Properties predicted by machine learning for known or invented materials (not calculations)

Calculations on Rb2BaBr4 (P2_1/m) with ML-HSE yield a predicted band-gap energy of 5.32 eV.